Approximate values from a learned model for possibly hypothetical materials.

Calculations on the (001) Cu₃Mn₂SbO₆ surface (space group C2/m) (from the bulk band edges) with ML-r2SCAN+U yield a valence band maximum below the vacuum level of 4.66 eV. With ML-DFT-HSE06, we obtain for the (001) ThAl₄C₄ surface (space group P2/m) (from the bulk band edges) a valence band maximum below the vacuum level of 3.42 eV. With ML-r2SCAN+rVV10, we obtain for the (011) surface of CuZn(OH)3F (space group Imm2) (from the bulk band edges) a valence band maximum below the vacuum level of 5.71 eV. Calculations on the (100) ScNaF₆ surface (space group Fm3̄m) (from the bulk band edges) with ML-DFT-HSE06 yield a valence band maximum below the vacuum level of 10.78 eV. Calculations on the (010) LiAlTeSe surface (space group Cc) (from the bulk band edges) with ML-DFT-r2SCAN yield a valence band maximum below the vacuum level of 6.06 eV. Calculations on the (011̄8) CuSN₂ surface (space group R3̄m) (from the bulk band edges) with ML-DFT-HSE06 yield a valence band maximum below the vacuum level of 5.79 eV. With ML-DFT-r2SCAN, we obtain for the (221) Li₂MgSnSe₄ surface (space group P4̄2m) (from the bulk band edges) a valence band maximum below the vacuum level of 6.17 eV. Calculations on the (101̄0) VCoO₃ surface (space group R3̄) (from the bulk band edges) with ML-DFT-HSE06 yield a valence band maximum below the vacuum level of 6.06 eV. Calculations on the (121) LaGa₃₀As₂₉P₂ surface (space group P2/c) (from the bulk band edges) with ML-DFT-r2SCAN yield a valence band maximum below the vacuum level of 4.92 eV. Calculations on the (100) surface of Lu(IO3)3 (space group P21/c) (from the bulk band edges) with ML-DFT-HSE06 yield a valence band maximum below the vacuum level of 8.30 eV. Calculations on the (113̄) RuAsS surface (space group P2₁/c) (from the bulk band edges) with ML-DFT-HSE06 yield a valence band maximum below the vacuum level of 5.70 eV. Calculations on the (201) surface of Sr2NiIrO6 (space group C2/m) (from the bulk band edges) with ML-DFT-HSE06 yield a valence band maximum below the vacuum level of 5.19 eV.